Estimates for ideal, clean interfaces

InAs(110) with a DyCl₃(001) overlayer / surrogate r2SCAN+rVV10 / interfacial work of separation: 0.25 J m-2
TaC(100) with a NbAs(001) overlayer / surrogate r2SCAN+rVV10 / interfacial work of separation: 2.99 J m-2
CaTiO₃(010) with a WS₂(0001) overlayer / surrogate r2SCAN+rVV10 / interfacial work of separation: 0.45 J m-2
MnF₂(100) with a monoclinic Al₂O₃(100) overlayer / surrogate r2SCAN+rVV10 / interfacial work of separation: 0.58 J m-2
TiN(100) with a TiSi₂(010) (Fddd) overlayer / surrogate r2SCAN+rVV10 / interfacial work of separation: 1.41 J m-2
I4/mcm Ir3Si(110) on Pmn21 TaIrTe4(001) / surrogate r2SCAN+rVV10 / interfacial work of separation: 1.98 J m-2
Ag₃PO₄(100) with a LiBr(100) overlayer / surrogate r2SCAN+rVV10 / interfacial work of separation: 0.69 J m-2
Cmcm NbB(001) on I4/mcm Ta2Ni(110) / surrogate r2SCAN+rVV10 / interfacial work of separation: 5.64 J m-2